Compound	Symmetry	Functional	Crystallographic density Dx [g/cm^3]
Y3Ti25N26	P-6m2	ML-r2SCAN meta-GGA	5.49
CuZnGaSe3	Cm	ML-r2SCAN+rVV10	5.50
Y2Pt3AuIn2	P-31m	ML-r2SCAN+rVV10	12.1
CuMg8Ga15O32	R-3m	ML-PBE0	5.18